Machine-learned estimates follow: all values approximate what the named method would give, and none is a calculation or measurement. Some random noise has been added.

In the estimated r²SCAN+rVV10 description of Pd(001) bonded to BaO-terminated BaTiO3(001) (cubic perovskite type) with chromium at a coverage of 2/3 ML in between (remark: this method failed a lab check: a work of adhesion's change between two substrates), the interfacial work of separation is 1.8 J m⁻².
We consider Hf on Si's site next to interstitial Ni in zinc-blende SiGe (F-43m, an ordered alloy), for which the estimated HSE06 binding energy (positive if they attract) (between neutral defects) is 0.5 eV.
Estimated r²SCAN | the Na_i defect sitting between the Mo3Ge film and the Ge(001) surface (remark: an idealized interface) | interfacial dopant segregation energy | -1.88 eV
For the binding energy (positive if they attract) (between neutral defects) of C on As's site next to interstitial Fe in zinc-blende AlAs (F-43m), estimated HSE06 yields 1.8 eV.
The estimated r²SCAN prediction for the dopant segregation energy (positive if the dopant prefers the semiconductor interior to every interface site) of the cobalt interstitial at the interface of Ca on Si(110) (remark: an idealized interface) is -2.2 eV.
